According to ML-HSE06, Rb2Th4NbO24As5 (C2) has a predicted band-gap energy of 5.4 eV.
At the ML-r²SCAN level, Sn2ZnSr8 (C2/m) shows a formation energy per atom of -0.4 eV atom⁻¹.